Surrogate-model predictions for materials that may not exist (not calculations):

ML-r²SCAN+rVV10 with HSE06 band edges predicts that F replacing S in Li₂SiS₃ (P1̄) (in the growth that favours it most) (remark: further charges may be stable) has a ΔHf (EF = E_VBM + Eg/2) of 1.40 eV.

ML-r²SCAN+rVV10 predicts that monolayer GeS on Sn(100) has a Wad (unrelaxed) of 0.47 J m-2.

ML-r²SCAN predicts that AgGe₃P₃ (Pmc2₁) has an isotopically pure average lattice thermal conductivity at 300 K (r2SCAN, BTE) of 2.80 W/m·K.

ML-r²SCAN predicts that Nb and Pr on each other's sites in Pr7CrNb8O32 (C2) (charge: 0) has a total energy change on exchanging the positions of two nearby atoms of 2.48 eV.

ML-r²SCAN gives V4Ga5 (I4/mmm) an enthalpy of formation of -0.22 eV/atom.

an ML model of the bands' velocities (r²SCAN, with PBEsol's spin-orbit correction) gives CsAgSn₃ (I4mm) a r2SCAN plasma frequency of 4.70 eV.

ML-r²SCAN predicts that Hf₃B₃Sb₂ (P3̄m1) (remark: without LO-TO splitting) has a top zone-centre optical mode of 762 cm-1.

ML-r²SCAN+rVV10 predicts that P6/mmm YGa2(11-20) on R3m MoS2(0001), fit 2 (remark: this method failed a lab check) has a work of separation of 0.72 J m-2.